Estimated by a model fitted to DFT

With surrogate r²SCAN+rVV10, we obtain for In(101) on PbF2(110) (fluorite structure) (remark: this method failed a lab check: a work of adhesion's change between two substrates) a work of separation of 0.38 J/m².